Compound, Space group, System, Functional, Remark, Result
monoclinic Cu2HgGeTe2S2, "C2, No. 5", "Li_Hg, under the most favorable growth conditions for the defect", ML-r2SCAN with HSE06 band edges, further charges may be stable, defect formation energy with E_F halfway between the VBM and CBM 0.21 eV
full-Heusler Li2TlBi, -, -, ML-r2SCAN+rVV10, -, bulk modulus B_0 33.9 GPa
"V3Si(100) [Pm-3n]/GeSe(001) [Pnma] Schottky contact, lattice match 2", -, -, ML-r2SCAN+rVV10 with HSE06 band edges, this method failed a lab check, barrier height Φ_Bn 0.89 eV
tetragonal Ca6Hf6Zr8TaVN8, "I4/mmm, No. 139", -, ML-r2SCAN, -, modulus of rigidity (G) 59 GPa